Machine-learning estimates, not calculations

[ML-estimated r2SCAN] monoclinic ZrO2, interstitial W atom in the +1 charge state: migration barrier = 2.88 eV